A fitted model's guesses (not first-principles results):

Task: estimate the ML-r2SCAN meta-GGA result for monoclinic Pb2O(SeO4) in C2/m.
Answer: energy separation between the two highest valence bands 0.204 eV